Surrogate-model predictions

tetragonal Pd4Se(110)/tetragonal thorium tetrachloride (100) interface | ML-r2SCAN+rVV10 (remark: this method failed a lab check: work of separation) | work of separation: 0.76 J/m²
hexagonal chromium aluminum carbide (10-10)/cubic HoNiSb(110) interface | ML-r2SCAN+rVV10 (remark: this method failed a lab check: work of separation) | work of separation: 1.88 J/m²
rhombohedral Ti8C5(01-12)/tetragonal strontium orthotitanate (001) interface | ML-r2SCAN+rVV10 (remark: this method failed a lab check: work of separation) | work of separation: 1.3 J/m²
hexagonal PtSb(10-10)/hexagonal LaGa2(0001) interface | ML-r2SCAN+rVV10 | work of separation: 2.27 J/m²
hexagonal beryllium(10-10)/orthorhombic Pd2B(010) interface | ML-r2SCAN+rVV10 | work of separation: 2.89 J/m²
cubic scandium monoselenide (100)/cubic TiTc(110) interface | ML-r2SCAN+rVV10 | work of separation: 2.21 J/m²
cubic PdCu3(110)/hexagonal BaAg5(11-21) interface | ML-r2SCAN+rVV10 | work of separation: 2.46 J/m²
cubic Co2MnGe(110)/hexagonal yttrium disilicide (10-10) interface | ML-r2SCAN+rVV10 | work of separation: 3.07 J/m²
cubic MgCu2(111)/rhombohedral RbSmSe2(0001) interface | ML-r2SCAN+rVV10 (remark: this method failed a lab check: work of separation) | work of separation: 0.44 J/m²
Pnnm Zr2Se(100) on I41/a BaWO4(101) | ML-r2SCAN+rVV10 (remark: this method failed a lab check: work of separation) | work of separation: 0.52 J/m²
cubic aluminum(100)/orthorhombic silicon diselenide (110) interface | ML-r2SCAN+rVV10 (remark: this method failed a lab check: work of separation) | work of separation: 0.26 J/m²
tetragonal indium(110)/tetragonal calcium tungstate (101) interface | ML-r2SCAN+rVV10 (remark: this method failed a lab check: work of separation) | work of separation: 0.42 J/m²
cubic cobalt aluminide (100)/silica(101) (P41212) interface | ML-r2SCAN+rVV10 (remark: this method failed a lab check: work of separation) | work of separation: 2.76 J/m²
tetragonal diiron boride (101)/orthorhombic chromium monoboride (111) interface | ML-r2SCAN+rVV10 | work of separation: 6.05 J/m²
vanadium(110) deposited on molybdenum diboride (01−12) | ML-r2SCAN+rVV10 (remark: this method has passed no lab check, and failed one on pairs that react) | work of separation: 5.36 J/m²
scandium(0001) deposited on rutile-type silica(110) | ML-r2SCAN+rVV10 (remark: this method failed a lab check: a work of adhesion's change between two substrates) | work of separation: 2.63 J/m²